# Approximate values from a learned model for possibly hypothetical materials

SiSF2 (Pnna)
functional: ML-r2SCAN+rVV10
effective mass of electrons: 0.80 m_0

Si6P8Se3 (P3m1)
functional: ML-HSE06 with spin-orbit coupling where it matters, over all directions
effective mass of electrons: 0.42 m_0

BaTiO3/BiGaO3 interface, strained to LSAT (001)
functional: an ML model of a dielectric-dependent hybrid + spin-orbit coupling
remark: this method failed a lab check
VBO (BaTiO3 relative to BiGaO3): -0.69 eV

Ge/In0.3125Al0.6875As interface, strained to Ge (110)
functional: ML-HSE06 + spin-orbit coupling
remark: this method failed a lab check
VBO (Ge relative to In0.3125Al0.6875As): 0.82 eV

Ti3AlN(110) [Pm-3m]/CaIn2As2(10-10) [P63/mmc] Schottky contact
functional: ML-r2SCAN+rVV10 with HSE06 band edges
remark: this method failed a lab check
electron Schottky barrier: 0.94 eV

cobalt(II) hexafluoroantimonate (I-42m)
functional: ML-PBEsol+U
remark: without LO-TO splitting
highest-frequency Γ mode without LO–TO splitting: 683 cm-1

Sr2SnTiO6 (P21/c)
functional: ML-HSE06
high-frequency dielectric constant ε_∞: 4.22

(20-1)-oriented FeIr2Ni6 surface (C2/m)
functional: ML-r²SCAN
workfunction: 4.73 eV